Values estimated by a neural network for possibly hypothetical materials.

Calculations on Ge5Sn3O in P4mm with ML-r2SCAN yield a cohesive energy including spin-orbit coupling of 3.5 eV atom⁻¹.
With ML-r2SCAN, we obtain for Mg$_2$Rh$_2$Zn$_3$ in No. 12 a cohesive energy including spin-orbit coupling of 3.0 eV atom⁻¹.
Calculations on LaCuIn in No. 55 with ML-r2SCAN yield a cohesive energy including spin-orbit coupling of 3.8 eV atom⁻¹.
Calculations on La$_{10}$ZnAgSn$_4$ in No. 162 with ML-r2SCAN yield a cohesive energy including spin-orbit coupling of 4.0 eV atom⁻¹.
Calculations on AcIr$_2$Ga$_4$ in No. 62 with ML-r2SCAN yield a cohesive energy including spin-orbit coupling of 4.6 eV atom⁻¹.
With ML-r²SCAN+rVV10, we obtain for Y$_5$Cu$_3$Te$_{17}$Ru$_4$Au$_3$ in No. 111 a cohesive energy including spin-orbit coupling of 4.1 eV atom⁻¹.
Calculations on Al3SbO7 in Cmcm with ML-r2SCAN yield a cohesive energy including spin-orbit coupling of 5.7 eV atom⁻¹.
Calculations on Ba$_4$NiSn$_6$Ge$_6$Ir in No. 38 with ML-r2SCAN yield a cohesive energy including spin-orbit coupling of 3.8 eV atom⁻¹.
With ML-r2SCAN, we obtain for Ca$_2$Y$_2$Ga$_3$Sn in No. 8 a cohesive energy including spin-orbit coupling of 3.7 eV atom⁻¹.
With ML-r2SCAN, we obtain for YbPdSi in No. 44 a cohesive energy including spin-orbit coupling of 4.6 eV atom⁻¹.
With ML-r2SCAN, we obtain for KNaTl$_2$Hg$_2$F$_{12}$ in No. 11 a cohesive energy including spin-orbit coupling of 3.0 eV atom⁻¹.
Calculations on YTiSiN in No. 160 with ML-r2SCAN yield a cohesive energy including spin-orbit coupling of 5.7 eV atom⁻¹.
Calculations on Sr$_2$Ni$_3$Zr$_4$Ge in No. 115 with ML-r2SCAN yield a cohesive energy including spin-orbit coupling of 4.6 eV atom⁻¹.
Calculations on Co3TaMn8 in P1 with ML-r2SCAN yield a cohesive energy including spin-orbit coupling of 4.0 eV atom⁻¹.
Calculations on MnInAl2 in R-3 with ML-r2SCAN yield a cohesive energy including spin-orbit coupling of 3.2 eV atom⁻¹.
With ML-r²SCAN+rVV10, we obtain for La$_6$CuSn$_2$P$_5$ in No. 129 a cohesive energy including spin-orbit coupling of 5.2 eV atom⁻¹.
With ML-r2SCAN, we obtain for Ta3Sr in Pm-3n a cohesive energy including spin-orbit coupling of 5.6 eV atom⁻¹.
With ML-r²SCAN+rVV10, we obtain for Rb$_4$PbBr$_6$ in No. 167 a cohesive energy including spin-orbit coupling of 2.9 eV atom⁻¹.
With ML-r2SCAN, we obtain for Cu$_6$RuO$_8$Br in No. 225 a cohesive energy including spin-orbit coupling of 4.1 eV atom⁻¹.
Calculations on CaPd2GeSi in I4mm with ML-r2SCAN yield a cohesive energy including spin-orbit coupling of 4.5 eV atom⁻¹.
With ML-r2SCAN, we obtain for Hf$_4$In$_5$B$_6$Pt$_6$Rh$_2$ in No. 64 a cohesive energy including spin-orbit coupling of 5.7 eV atom⁻¹.
With ML-r²SCAN+rVV10, we obtain for Pt$_2$SnTe$_3$ in No. 164 a cohesive energy including spin-orbit coupling of 3.9 eV atom⁻¹.
With ML-r2SCAN, we obtain for RhPtP in Fd-3m a cohesive energy including spin-orbit coupling of 5.2 eV atom⁻¹.
With ML-r²SCAN+rVV10, we obtain for SbS$_{24}$I$_3$ in No. 13 a cohesive energy including spin-orbit coupling of 2.9 eV atom⁻¹.